Values estimated by a neural network for materials that may not exist:

* orthorhombic CuTiGaO$_4$ (space group No. 74): ML-DFT (r2SCAN) (remark: without LO-TO splitting) highest zone-center phonon 691 cm-1
* trigonal SrFeAsO (space group No. 164): ML-DFT (r2SCAN) (remark: without LO-TO splitting) highest zone-center phonon 567 cm-1
* orthorhombic LaSc$_2$ (space group No. 74): ML-DFT (r2SCAN) (remark: without LO-TO splitting) highest zone-center phonon 185 cm-1
* orthorhombic strontium peroxide (space group No. 62): ML-DFT (r2SCAN) (remark: without LO-TO splitting) highest zone-center phonon 934 cm-1
* tetragonal Ba$_2$CdO$_2$(O$_2$) (space group No. 129): ML-DFT (r2SCAN) (remark: without LO-TO splitting) highest zone-center phonon 718 cm-1
* Cr2Ta2O11 (space group P21/m): ML-r2SCAN+U+rVV10 (remark: without LO-TO splitting) highest zone-center phonon 1106 cm-1
* Ta2P4O3 (space group P21/c): ML-DFT (r2SCAN) (remark: without LO-TO splitting) highest zone-center phonon 733 cm-1
* tetragonal Os$_3$GaAlGe$_3$ (space group No. 81): ML-DFT (r2SCAN) (remark: without LO-TO splitting) highest zone-center phonon 383 cm-1
* orthorhombic Gd$_4$Cu$_2$Ni$_2$SnO$_{12}$ (space group No. 55): ML-r2SCANh (remark: without LO-TO splitting) highest zone-center phonon 684 cm-1
* monoclinic Ca$_2$ScUO$_6$ (space group No. 14): ML-r2SCAN+U (remark: without LO-TO splitting) highest zone-center phonon 730 cm-1
* CePdP (space group P63/mmc): ML-DFT (r2SCAN) (remark: without LO-TO splitting) highest zone-center phonon 279 cm-1
* triclinic RbUTaSiO$_8$ (space group No. 2): ML-DFT (r2SCAN) (remark: without LO-TO splitting) highest zone-center phonon 1049 cm-1
* LuH2 (space group Fm-3m): ML-DFT (r2SCAN) (remark: without LO-TO splitting) highest zone-center phonon 1210 cm-1
* hexagonal Li$_4$MgN$_2$ (space group No. 186): ML-DFT (r2SCAN) (remark: without LO-TO splitting) highest zone-center phonon 695 cm-1
* monoclinic AgBiF$_4$ (space group No. 4): ML-DFT (r2SCAN) (remark: without LO-TO splitting) highest zone-center phonon 436 cm-1
* Sm3GaS6 (space group Pnnm): ML-DFT (r2SCAN) (remark: without LO-TO splitting) highest zone-center phonon 391 cm-1
* monoclinic Li$_2$Tb$_6$Mg$_3$ZnSiS$_{16}$ (space group No. 6): ML-DFT (r2SCAN) (remark: without LO-TO splitting) highest zone-center phonon 510 cm-1
* orthorhombic Al$_8$SiO$_{14}$ (space group No. 26): ML-DFT (r2SCAN) (remark: without LO-TO splitting) highest zone-center phonon 1097 cm-1
* tetragonal Sr$_2$NiTeO$_6$ (space group No. 87): ML-r2SCAN+U (remark: without LO-TO splitting) highest zone-center phonon 749 cm-1
* monoclinic Er$_2$MgBi$_4$IrO$_{12}$ (space group No. 14): ML-PBEsol+U (remark: without LO-TO splitting) highest zone-center phonon 644 cm-1
* CaBeS2 (space group Pna21): ML-r2SCANh (remark: without LO-TO splitting) highest zone-center phonon 591 cm-1
* tetragonal lithium ditungstate (space group No. 128): ML-DFT (r2SCAN) (remark: without LO-TO splitting) highest zone-center phonon 992 cm-1
* tetragonal RbKNaAlH$_2$F$_4$ (space group No. 131): ML-DFT (r2SCAN) (remark: without LO-TO splitting) highest zone-center phonon 1436 cm-1
* monoclinic Ba$_2$CdUS$_6$ (space group No. 12): ML-DFT (r2SCAN) (remark: without LO-TO splitting) highest zone-center phonon 387 cm-1